{"compound": "Y7Mn2AgPd2Rh2", "space_group": "P4/mmm", "method": "ML-r2SCAN", "largest on-site spin moment (sphere-integrated) [μ_B]": 4.00}
{"compound": "LuNiB3O7", "space_group": "Aem2, orthorhombic", "method": "ML-r2SCAN+U", "largest on-site spin moment (sphere-integrated) [μ_B]": 1.68}
{"compound": "Mn3CrCoSi3Ge4P15", "space_group": "Cc", "method": "ML-r2SCAN", "largest on-site spin moment (sphere-integrated) [μ_B]": 2.54}
{"compound": "alpha-MnB2O4", "method": "ML-r2SCAN+U", "largest on-site spin moment (sphere-integrated) [μ_B]": 4.23}